Neural-network predictions for real and hypothetical materials (not simulated directly):

crystal; space group; method; hole mass [m_e]
SrTeSe3; P21/m; ML-r2SCAN+rVV10; 0.52
Rb2RuCl5F; I4mm; ML-r2SCAN+rVV10; 3.7
triclinic KCoF4; P-1; ML-r2SCAN+U; 23.6
monoclinic Ba2Sr3CaS6; C2/m; ML-r2SCAN+rVV10; 0.97
orthorhombic TeCrO4; Cmcm; ML-r2SCAN+U; 2.51
triclinic C16H24Br2N4O2S2; P-1; ML-r2SCAN+rVV10; 8.0
orthorhombic CaErGa3O7; Cmm2; ML-r²SCAN; 3.7
tetragonal cobalt metaborate; I41/amd; ML-r2SCAN+U; 7.8
triclinic Zr2CrTeC10Cl7F10; P-1; ML-r2SCAN+rVV10; 10.1
tetragonal Ba3AlBi3; P42; ML-r2SCAN+rVV10; 0.65
Eu2ZrMoO8; I-4; ML-r²SCAN; 6.2
tetragonal K5Nb(CN)8; I-4; ML-r²SCAN; 6.2